SiO2/HfO2 (amorphous, oxide dipole layer with Ho/Zr = 75/25) was studied in ML-r2SCAN (remark: a learned potential made the glass; this method failed a lab check; the HfO2 is largely crystalline), where its threshold shift equals -0.278 V.